Estimates from a network trained on simulations for possibly hypothetical materials (not calculations).

When ML ZrSe2 in contact with Tl(0001) is calculated with ML-r2SCAN+rVV10, the unrelaxed separation energy per unit area is 0.62 J m⁻².

We ran ML-r2SCAN+rVV10 on ML WSi2N4 in contact with TaN(110) and found that its unrelaxed separation energy per unit area is 1.11 J m⁻².